| formula | space group | theory | elastic shear modulus [GPa] |
|---|---|---|---|
| BaSrNbCrO6 | No. 194 | ML-r²SCAN+U | 97 |
| PtSr3Ga2 | No. 65 | ML-r²SCAN | 21.1 |
| RhS2 | Pa-3 | ML-r²SCAN | 68 |
| GaAl2PrO6 | No. 33 | ML-r²SCAN | 98 |
| CH6CaN2O10Re2 | No. 2 | ML-r²SCAN+rVV10 | 12.1 |
| C12H12Cs2O4Se4 | No. 14 | ML-r²SCAN+rVV10 | 6.2 |
| Ir5In2B4 | No. 8 | ML-r²SCAN | 71 |
| PdSb2O6 | No. 23 | ML-r²SCAN | 68 |
| Hf2Ge | Pnnm | ML-r²SCAN | 86 |
| Sr2LuBi5 | No. 11 | ML-r²SCAN+rVV10 | 16.7 |
| BiCuO2F | No. 99 | ML-r²SCAN+rVV10 | 33.3 |
| NaCa2Se | P4/nmm | ML-r²SCAN | 13.2 |
| Zn2GaCu4Pt | P-1 | ML-r²SCAN | 43.5 |
| Co2Ni5In4Sb4 | R-3m | ML-r²SCAN+rVV10 | 57 |
| La24Al8C7N | C2 | ML-r²SCAN+rVV10 | 27.1 |
| Zr2Nb3TlPbO11 | No. 9 | ML-r²SCAN | 68 |